Output of a DFT surrogate for real and hypothetical materials (not first-principles results).

compound & theory & volumetric mass density [g/cm3] \\
\hline
non-crystalline Si$_{12}$Se$_{57}$S$_{31}$ (at.%) & an ML model of a learned potential & 3.08 \\